- Ta2B on 3C-SiC(110): ML-r²SCAN specific interface energy γ_i 2.50 J/m^2
- orthorhombic MgCdAsCl (space group I2_12_12_1), (101) surface plane: ML-RPBE oxygen adsorption energy calculated with the RPBE functional 0.41 eV
- orthorhombic Y3O4Br (space group Cmcm), Vac_{Br} defect: ML-HSE06 (remark: further charges may be stable) ε(-/0) − E_v 5.04 eV
- monoclinic SiSnRuAu6 (space group C2): ML-r²SCAN plasma frequency 3.79 eV
- Sn(100) on La2SiO5(−101) (X1 oxyorthosilicate structure): ML-r2SCAN+rVV10 (remark: this method failed a lab check) ideal work of separation (W_sep) 0.60 J/m^2
- triclinic SrNiSnMoO7 (space group P1): ML-HSE06 high-frequency dielectric constant 4.18
- triclinic CaMgMo6S8 (space group P1): ML-r²SCAN hole effective mass 3.13 m_e
- HfTe5 (space group Cmcm), (021) surface: ML-r2SCAN+D4 work function Φ 4.71 eV
- bct In, dilute Pd solute: ML-r²SCAN heat of solution ΔH_sol from the pure element -0.47 eV
- orthorhombic SnGe7As12Pb4 (space group Pna2_1): ML-r2SCAN and r2SCAN+rVV10 static relative permittivity 20.3
- rhombohedral HfZr2Ti2Cu (space group R32): ML-r²SCAN heat of formation 0.01 eV/atom
- hexagonal Ti (space group P6_3/mmc), dilute Al solute: ML-r²SCAN heat of solution ΔH_sol from the pure element -1.01 eV